# Neural-network predictions for real and hypothetical materials (not calculations)

| Formula | Space group | Functional | Result |
|---|---|---|---|
| LiGeAsBr6F3 | P-1 | ML-r2SCAN meta-GGA | m_h* along c 2.94 mₑ |
| MgKPb4O8 | P1 | ML-r2SCAN+U | Poisson's ratio 0.307 |